These calculated values have been blurred a little, so none is exact

monoclinic HfO2, C_O-V_O pair / approximate HSE06 / neutral binding energy: 4 eV
monoclinic ZrO2, Hf_Zr-O_i pair / approximate HSE06 / fixed-charge binding energy (q = 0): -0.13 eV
beta-Ga2O3 (C2/m), substitutional In on the Ga site with Mg substituting for Ga as its nearest neighbour / approximate HSE06 / binding energy in the neutral charge state: 0.33 eV
Sc2O3 (Ia-3), W_i in charge state +6, bixbyite / approximate HSE06 (remark: r2SCAN's barrier changed by -1.05 eV from the smaller supercell to the larger, so it may not be converged in the cell's size; In r2SCAN a form with the displaced host atom further from the guest, or the host further rearranged, lies up to 1.3 eV below the lowest compact form) / energy barrier for diffusion (excluding formation) (in all three dimensions): 2.69 eV
rutile SnO2, complex of substitutional N on the O site and N at a site normally held by O at nearest-neighbour separation / approximate HSE06 / transition level above valence band (+3/+2): 2.13 eV
zinc-blende ZnTe, empty Te lattice site with N on the Te sublattice as its nearest neighbour / approximate HSE06 (remark: N_Te–v_Te can rearrange into a lower defect; v_Te can rearrange into a lower defect) / neutral-state association energy: 0.78 eV
wurtzite AlN, -4 state of vacancy-mediated Mg_Al (V_Al partner) / approximate r2SCAN (remark: The guest and the vacancy have formal charges of one sign, so they may repel, and be kept together only by the definition) / energy barrier for diffusion (excluding formation) (within the (0 0 1) plane): 2.36 eV
wurtzite BeO, F_O-V_Be complex / approximate HSE06 / binding energy (positive if they attract) (between neutral defects): 7.91 eV